ML-r2SCAN meta-GGA gives Mg₂CuAg₅Pd₃ (R-3m, rhombohedral) a reflectance (λ = 633 nm) of 68.5 %. ML-r2SCAN+U predicts that Sr₃FeGe₂O₈ (P-3m1, trigonal) has a V/N of 13.8 Å³ per atom.